cesium titanium bromide (CsTiBr4) [Pbca, #61] by ML-r²SCAN+rVV10 shifted to the HSE06 gap => optical constant n at 589 nm 1.9
Na2Ta3CuS3Cl7 [F-43m, #216] by ML-r²SCAN shifted to the HSE06 gap => optical constant n at 589 nm 2.2
lithium calcium tantalum oxide (Li3Ca2TaO6) [C2/c, #15] by ML-r²SCAN shifted to the HSE06 gap => optical constant n at 589 nm 1.9
NaBa2Ni3O6 [C2/m] by ML-r²SCAN+U shifted to the HSE06 gap => optical constant n at 589 nm 2.4
AcAsTe [Pnma, #62] by ML-r²SCAN+rVV10 shifted to the HSE06 gap => optical constant n at 589 nm 3.8
cesium sodium americium fluoride (Cs2NaAmF6) [Fm-3m, #225] by ML-r²SCAN+rVV10 shifted to the HSE06 gap => optical constant n at 589 nm 1.5
Ti3AsO8 [P1, #1] by ML-r²SCAN+U shifted to the HSE06 gap => optical constant n at 589 nm 2.3
Hf2H5IN6MgS [P21/c, #14] by ML-r²SCAN+rVV10 shifted to the HSE06 gap => optical constant n at 589 nm 2.2
lithium strontium osmium oxide (LiSr3OsO6) [C2/c, #15] by ML-r²SCAN shifted to the HSE06 gap => optical constant n at 589 nm 2.1
Ca2V3Cr2SbP4O24 [P1] by ML-r²SCAN+U shifted to the HSE06 gap => optical constant n at 589 nm 2.0
magnesium calcium iridium oxide (Mg2CaIrO6) [I4/m, #87] by ML-r²SCAN shifted to the HSE06 gap => optical constant n at 589 nm 3.3
Na3LaY2S6 [P-3m1] by ML-r²SCAN shifted to the HSE06 gap => optical constant n at 589 nm 2.3